Machine-learning estimates, not calculations

crystal & theory & remark & result \\
\hline
tetragonal Sr$_3$Ti$_2$O$_7$(001) with a monoclinic Ba$_2$Bi$_2$O$_5$(100) overlayer & estimated r2SCAN+rVV10 & - & interface separation energy 0.45 J/m2 \\
orthorhombic CaBr$_2$(100) with a tetragonal Hf$_3$Si$_2$(100) overlayer & estimated r2SCAN+rVV10 & this method failed a lab check: work of separation & interface separation energy 0.96 J/m2 \\
P63/mmc AgCoO2(0001) on Cmcm Ta3N5(001) & estimated r2SCAN+rVV10 & - & interface separation energy 1.85 J/m2 \\
Fm-3m La(111) on R-3m Sb(0001) & estimated r2SCAN+rVV10 & - & interface separation energy 1.39 J/m2 \\
cubic NaH(100) with a monoclinic YTaO$_4$(001) overlayer & estimated r2SCAN+rVV10 & - & interface separation energy 0.71 J/m2 \\
orthorhombic CsO(010) with a tetragonal Ba$_4$As$_2$O(110) overlayer & estimated r2SCAN+rVV10 & - & interface separation energy 0.47 J/m2 \\
AgMg(110)/TiO$_2$(100) (rutile type) & estimated r2SCAN+rVV10 & this method failed a lab check: a work of adhesion's change between two substrates & work of interfacial separation per unit area 1.24 J/m2 \\
P4/mmm CoPt(001) on Pm-3m TbZn(111) & estimated r2SCAN+rVV10 & - & interface separation energy 4.27 J/m2 \\
cubic SrTiO$_3$(110) with a hexagonal Tb(10$\bar{1}$0) overlayer & estimated r2SCAN+rVV10 & this method failed a lab check: work of separation & interface separation energy 2.21 J/m2 \\
P21/c La2Si2O7(011) on Fddd BaAu2P4(001) & estimated r2SCAN+rVV10 & - & interface separation energy 0.51 J/m2 \\
trigonal AgScSe$_2$(10$\bar{1}$0) with a cubic TmIn$_3$(111) overlayer & estimated r2SCAN+rVV10 & this method failed a lab check: work of separation & interface separation energy 1.14 J/m2 \\
orthorhombic Ag$_2$SeO$_4$(001) with an orthorhombic AlGaN$_2$(010) [wurtzite (10-10)] overlayer & estimated r2SCAN+rVV10 & - & interface separation energy 1.65 J/m2 \\
Pt(001) on TaN-ended TaN(10−11) (tungsten carbide structure) & estimated r2SCAN+rVV10 & this method has passed no lab check, and failed one on pairs that react & work of interfacial separation per unit area 4.06 J/m2 \\
R-3c Ga2O3(01-12) on R-3m BaTiF6(10-10) & estimated r2SCAN+rVV10 & - & interface separation energy 0.74 J/m2 \\
Y(0001)/Al$_2$O$_3$(11$\bar{2}$0) (corundum type) & estimated r2SCAN+rVV10 & this method failed a lab check: a work of adhesion's change between two substrates & work of interfacial separation per unit area 2.18 J/m2 \\
orthorhombic RbO(011) with a monoclinic HfO$_2$(11$\bar{1}$) overlayer & estimated r2SCAN+rVV10 & - & interface separation energy 0.36 J/m2 \\
P4/mmm FePt(001) on P63/mcm Nb5N6(10-10) & estimated r2SCAN+rVV10 & - & interface separation energy 4.4 J/m2 \\
hexagonal MnSb(10$\bar{1}$0) with a cubic V$_3$Sn(100) overlayer & estimated r2SCAN+rVV10 & - & interface separation energy 2.72 J/m2 \\
TaN(10$\bar{1}$0) [P$\bar{6}$m2] with an orthorhombic ZrPtGe(001) overlayer & estimated r2SCAN+rVV10 & - & interface separation energy 1.91 J/m2 \\
cubic ThO$_2$(111) with a hexagonal Ru(10$\bar{1}$0) overlayer & estimated r2SCAN+rVV10 & this method failed a lab check: work of separation & interface separation energy 1.57 J/m2 \\
cubic Nb(100) with a hexagonal NiSb(0001) overlayer & estimated r2SCAN+rVV10 & - & interface separation energy 4.62 J/m2 \\
I4/m Nb21S8(100) on Fm-3m Rh(110) & estimated r2SCAN+rVV10 & - & interface separation energy 4.42 J/m2 \\
orthorhombic PbCl$_2$(100) with a tetragonal HfSiO$_4$(110) overlayer & estimated r2SCAN+rVV10 & - & interface separation energy 0.59 J/m2 \\
I4/mmm SrGa4(101) on P-3m1 TiS2(0001) & estimated r2SCAN+rVV10 & this method failed a lab check: work of separation & interface separation energy 1.34 J/m2 \\
cubic PbSe(110) with a trigonal Ta$_2$N(11$\bar{2}$$\bar{1}$) overlayer & estimated r2SCAN+rVV10 & this method failed a lab check: work of separation & interface separation energy 1.91 J/m2 \\
cubic VIr$_3$(111) with a cubic ScRh$_3$(111) overlayer & estimated r2SCAN+rVV10 & - & interface separation energy 5.56 J/m2 \\
cubic TiTc(110) with a hexagonal TaB$_2$(10$\bar{1}$1) overlayer & estimated r2SCAN+rVV10 & - & interface separation energy 4.76 J/m2 \\
I4/mmm TaNi2(110) on P6/mmm YCu5(10-10) & estimated r2SCAN+rVV10 & - & interface separation energy 3.42 J/m2 \\
hexagonal Ti$_3$Al(20$\bar{2}$1) with a hexagonal AlTi$_4$N$_3$(0001) overlayer & estimated r2SCAN+rVV10 & - & interface separation energy 4.56 J/m2 \\
cubic Cu(111) with a rhombohedral LiPb(01$\bar{1}$2) overlayer & estimated r2SCAN+rVV10 & - & interface separation energy 1.81 J/m2 \\
rhombohedral Sb$_2$TeSe$_2$(0001) with a rhombohedral Bi$_4$Se$_3$(0001) overlayer & estimated r2SCAN+rVV10 & this method failed a lab check: work of separation & interface separation energy 0.35 J/m2 \\
hexagonal NbB$_2$(10$\bar{1}$1) with a trigonal Ni$_2$In$_3$(0001) overlayer & estimated r2SCAN+rVV10 & - & interface separation energy 1.9 J/m2 \\